Q: What does ML-DFT-r2SCAN give for cobalt/amorphous silica (remark: a learned potential made the glass; this method failed a lab check)?
A: The effective work function of the metal on the dielectric is 4.24 eV.

Q: What does ML-DFT-r2SCAN give for Sc3Sn/amorphous zirconia (remark: a learned potential made the glass; this method failed a lab check)?
A: The effective work function of the metal on the dielectric is 3.58 eV.

Q: What does ML-DFT-r2SCAN give for Ti3C on amorphous SiO2 (remark: a learned potential made the glass; this method failed a lab check)?
A: The effective work function of the metal on the dielectric is 3.73 eV.

Q: What does ML-DFT-r2SCAN give for crystalline Ta3MoC4/amorphous zirconia (remark: a learned potential made the glass; this method failed a lab check)?
A: The effective work function of the metal on the dielectric is 3.98 eV.

Q: What does ML-DFT-r2SCAN give for technetium/amorphous zirconia (remark: a learned potential made the glass; this method failed a lab check)?
A: The effective work function of the metal on the dielectric is 4.23 eV.

Task: estimate the ML-DFT-r2SCAN result for Ta3Zn on amorphous SiO2 (remark: a learned potential made the glass; this method failed a lab check).
Answer: effective work function of the metal on the dielectric 4.03 eV

Q: What does ML-DFT-r2SCAN give for crystalline technetium/amorphous zirconia, with 4.5 O/nm² at the interface (remark: a learned potential made the glass; this method failed a lab check)?
A: The effective work function of the metal on the dielectric is 4.55 eV.

Task: estimate the ML-DFT-r2SCAN result for Mg3Nb/amorphous zirconia (remark: a learned potential made the glass; this method failed a lab check).
Answer: effective work function of the metal on the dielectric 3.53 eV

Q: What does ML-DFT-r2SCAN give for crystalline Rh3Pt/amorphous hafnium oxide (remark: a learned potential made the glass; this method failed a lab check)?
A: The effective work function of the metal on the dielectric is 5.03 eV.

Q: What does ML-DFT-r2SCAN give for RuZr/amorphous hafnium oxide, with 7 O/nm² at the interface (remark: a learned potential made the glass; this method failed a lab check)?
A: The effective work function of the metal on the dielectric is 3.87 eV.

Q: What does ML-DFT-r2SCAN give for crystalline NbTi on amorphous HfSiO4 (remark: a learned potential made the glass; this method failed a lab check)?
A: The effective work function of the metal on the dielectric is 4.00 eV.

Task: estimate the ML-DFT-r2SCAN result for crystalline TaV/amorphous zirconia (remark: a learned potential made the glass; this method failed a lab check).
Answer: effective work function of the metal on the dielectric 3.66 eV

Task: estimate the ML-DFT-r2SCAN result for NiZr on amorphous ZrO2 (remark: a learned potential made the glass; this method failed a lab check).
Answer: effective work function of the metal on the dielectric 3.72 eV

Q: What does ML-DFT-r2SCAN give for crystalline osmium/amorphous zirconia, with 7 O/nm² at the interface (remark: a learned potential made the glass; this method failed a lab check)?
A: The effective work function of the metal on the dielectric is 5.44 eV.

Q: What does ML-DFT-r2SCAN give for W3C on amorphous ZrO2 (remark: a learned potential made the glass; this method failed a lab check)?
A: The effective work function of the metal on the dielectric is 4.13 eV.

Task: estimate the ML-DFT-r2SCAN result for crystalline Hf3TaN4/amorphous alumina, with 4.5 O/nm² at the interface (remark: a learned potential made the glass; this method failed a lab check).
Answer: effective work function of the metal on the dielectric 4.22 eV

Q: What does ML-DFT-r2SCAN give for largely disordered Re3Y/amorphous hafnium oxide (remark: a learned potential made the glass; this method failed a lab check)?
A: The effective work function of the metal on the dielectric is 3.60 eV.

Q: What does ML-DFT-r2SCAN give for C3Y/amorphous silica (remark: a learned potential made the glass; this method failed a lab check)?
A: The effective work function of the metal on the dielectric is 3.46 eV.

Q: What does ML-DFT-r2SCAN give for crystalline Hf3AlC4/amorphous zirconia (remark: a learned potential made the glass; this method failed a lab check)?
A: The effective work function of the metal on the dielectric is 3.69 eV.

Q: What does ML-DFT-r2SCAN give for W3Ta on amorphous ZrO2 with 4.5 O/nm² between them (remark: a learned potential made the glass; this method failed a lab check)?
A: The effective work function of the metal on the dielectric is 4.09 eV.

Q: What does ML-DFT-r2SCAN give for MoTl on amorphous SiO2 (remark: a learned potential made the glass; this method failed a lab check)?
A: The effective work function of the metal on the dielectric is 3.86 eV.

Task: estimate the ML-DFT-r2SCAN result for crystalline Mo3ZrC4/amorphous hafnium oxide, with 4.5 O/nm² at the interface (remark: a learned potential made the glass; this method failed a lab check).
Answer: effective work function of the metal on the dielectric 4.10 eV

Q: What does ML-DFT-r2SCAN give for Ni3Cu on amorphous SiO2 (remark: a learned potential made the glass; this method failed a lab check)?
A: The effective work function of the metal on the dielectric is 4.27 eV.

Q: What does ML-DFT-r2SCAN give for Y3Tc/amorphous hafnium silicate (remark: a learned potential made the glass; this method failed a lab check)?
A: The effective work function of the metal on the dielectric is 3.70 eV.